Machine-learning estimates, not calculations

Q: What does ML-predicted r2SCAN+rVV10 give for Sr(001) on BeO(11−20) (wurtzite structure) (remark: this method failed a lab check: a work of adhesion's change between two substrates)?
A: The W$_{sep}$ is 0.47 J/m2.

Q: What does ML-predicted r2SCAN+rVV10 give for Fm-3m Co2MnGa(110) on Pm-3m HfRu(111)?
A: The W$_{sep}$ is 4.36 J/m2.

Task: estimate the ML-predicted r2SCAN+rVV10 result for a C49 ZrSi$_{2}$(010)/orthorhombic Ni$_{2}$Ge(100) junction.
Answer: W$_{sep}$ 4.05 J/m2

Q: What does ML-predicted r2SCAN+rVV10 give for a tetragonal LaOCl(001)/rhombohedral ZrCl$_{2}$(0001) junction?
A: The W$_{sep}$ is 0.23 J/m2.